Machine-learning estimates, not calculations

When Sn(100) on PtCoO2(11−20) (delafossite structure) is calculated with surrogate r2SCAN+rVV10 (remark: this method has passed no lab check, and failed one on pairs that react), the work of separation W_sep is 1.96 J/m².

We ran surrogate r2SCAN+rVV10 on hexagonal ruthenium (0001) with a hexagonal thulium (0001) overlayer and found that its work of separation W_sep is 4.36 J/m².

We ran surrogate r2SCAN+rVV10 on tetragonal Cr5B3 (112) with a tetragonal dimolybdenum nitride (100) overlayer and found that its work of separation W_sep is 4.3 J/m².

When cubic silver hexafluoroantimonate (100) with a tetragonal indium (001) overlayer is calculated with surrogate r2SCAN+rVV10 (remark: this method failed a lab check: work of separation), the work of separation W_sep is 1.04 J/m².

When BaO-terminated cubic perovskite-structured barium titanate (001) with a palladium (111) overlayer is calculated with surrogate r2SCAN+rVV10 (remark: this method failed a lab check: a work of adhesion's change between two substrates), the work of separation W_sep is 0.89 J/m².

We ran surrogate r2SCAN+rVV10 on orthorhombic CaAg (001) with a monoclinic niobium diarsenide (001) overlayer and found that its work of separation W_sep is 2.42 J/m².

We ran surrogate r2SCAN+rVV10 on I4/mmm NbGa3(112) on Cc Cu2SiS3(010) (remark: this method failed a lab check: work of separation) and found that its work of separation W_sep is 1.33 J/m².

When orthorhombic TaVO5 (010) with a cubic lanthanum tristannide (111) overlayer is calculated with surrogate r2SCAN+rVV10 (remark: this method failed a lab check: work of separation), the work of separation W_sep is 1.04 J/m².